TaTl3Se4 [Pnma]
functional: ML-r2SCAN+rVV10
remark: without LO-TO splitting
top zone-centre optical mode: 280 cm-1

Y4Si3Ge3N12 [C2/m]
functional: ML-HSE06
electronic contribution to the dielectric constant: 5.1